Values estimated by a neural network (not first-principles results)

In$_6$O$_{13}$Sr$_4$ (No. 62) by ML-r²SCAN → distance to the next valence band 0.00 eV
Ca$_2$HfO$_6$Zr (No. 120) by ML-r²SCAN → distance to the next valence band 0.01 eV